Output of a DFT surrogate for materials that may not exist (not first-principles results)

Formula  Theory  Remark  Result
junction between Ca0.5Pb0.5Zr0.5Hf0.5O3 and BaxPb1−xTiO3 (x = 0.5) on a (001) SrTiO3 substrate  an ML model of a dielectric-dependent hybrid+SOC  this method failed a lab check  conduction band offset E_c(Ba0.5Pb0.5TiO3) − E_c(Ca0.5Pb0.5Zr0.5Hf0.5O3) -2.1 eV
junction between LaAlxSc1−xO3 (x = 0.25) and SrTiO3 on a (001) Ba0.5Sr0.5HfO3 substrate  an ML model of a dielectric-dependent hybrid+SOC  this method failed a lab check  conduction band offset E_c(SrTiO3) − E_c(LaAl0.25Sc0.75O3) -2.5 eV
junction between BaxSr1−xHfO3 (x = 0.5) and BaxPb1−xSnO3 (x = 0.5) on a (001) BaHf0.25Ti0.75O3 substrate  an ML model of a dielectric-dependent hybrid+SOC  this method failed a lab check  conduction band offset E_c(Ba0.5Pb0.5SnO3) − E_c(Ba0.5Sr0.5HfO3) -2.5 eV
junction between LaAlO3 and BaZrxTi1−xO3 (x = 0.75) on a (001) AgSbO3 substrate  an ML model of a dielectric-dependent hybrid+SOC  this method failed a lab check  conduction band offset E_c(BaZr0.75Ti0.25O3) − E_c(LaAlO3) -1.3 eV
junction between NaNbO3 and CaSnO3 on a (001) SrSnO3 substrate  an ML model of a dielectric-dependent hybrid+SOC  this method failed a lab check  conduction band offset E_c(CaSnO3) − E_c(NaNbO3) 0.7 eV
junction between LaScxIn1−xO3 (x = 0.25) and KTaxNb1−xO3 (x = 0.75) on a (001) SrTiO3 substrate  an ML model of a dielectric-dependent hybrid+SOC  this method failed a lab check  conduction band offset E_c(KTa0.75Nb0.25O3) − E_c(LaSc0.25In0.75O3) -2.4 eV
junction between SrSnO3 and LaLuO3 on a (001) SrHf0.5Sn0.5O3 substrate  an ML model of a dielectric-dependent hybrid+SOC  this method failed a lab check  conduction band offset E_c(LaLuO3) − E_c(SrSnO3) 3.4 eV
junction between AgNbO3 and YxBi1−xScO3 (x = 0.5) on a (001) BiAl0.75Lu0.25O3 substrate  an ML model of a dielectric-dependent hybrid+SOC  this method failed a lab check  conduction band offset E_c(Y0.5Bi0.5ScO3) − E_c(AgNbO3) 2.2 eV
junction between β-(AlxGa1−x)2O3 (x = 0.625) and β-(AlxGa1−x)2O3 (x = 0.75) on a (001) β-Ga2O3 substrate  an ML model of a dielectric-dependent hybrid+SOC  this method failed a lab check  conduction band offset E_c(β-Al1.5Ga0.5O3) − E_c(β-Al1.25Ga0.75O3) 0.2 eV
β-AlIn0.25Ga0.75O3/β-Al1.25In0.5Ga0.25O3 on β-Al0.75Ga1.25O3(−201)  an ML model of a dielectric-dependent hybrid+SOC  this method failed a lab check  conduction band offset E_c(β-Al1.25In0.5Ga0.25O3) − E_c(β-AlIn0.25Ga0.75O3) 0.0 eV
junction between PbTiO3 and LaGaO3 on a (001) GdScO3 substrate  an ML model of a dielectric-dependent hybrid+SOC  this method failed a lab check  conduction band offset E_c(LaGaO3) − E_c(PbTiO3) 2.1 eV
junction between KxNa1−xSbO3 (x = 0.5) and CaTiO3 on a (001) SrZrO3 substrate  an ML model of a dielectric-dependent hybrid+SOC  this method failed a lab check  conduction band offset E_c(CaTiO3) − E_c(K0.5Na0.5SbO3) 2.2 eV
junction between SrHfxTi1−xO3 (x = 0.5) and LaScxIn1−xO3 (x = 0.25) on a (001) AgTaO3 substrate  an ML model of a dielectric-dependent hybrid+SOC  this method failed a lab check  conduction band offset E_c(LaSc0.25In0.75O3) − E_c(SrHf0.5Ti0.5O3) 1.2 eV
junction between BaxSr1−xTiO3 (x = 0.5) and CaxPb1−xSnO3 (x = 0.5) on a (001) Ba0.5Ca0.5Zr0.5Hf0.5O3 substrate  an ML model of a dielectric-dependent hybrid+SOC  this method failed a lab check  conduction band offset E_c(Ca0.5Pb0.5SnO3) − E_c(Ba0.5Sr0.5TiO3) 0.3 eV
junction between LaAlO3 and NaSbO3 on a (001) NdGaO3 substrate  an ML model of a dielectric-dependent hybrid+SOC  this method failed a lab check  conduction band offset E_c(NaSbO3) − E_c(LaAlO3) -2.7 eV
junction between LaScO3 and BaTiO3 on a (001) PrScO3 substrate  an ML model of a dielectric-dependent hybrid+SOC  this method failed a lab check  conduction band offset E_c(BaTiO3) − E_c(LaScO3) -2.8 eV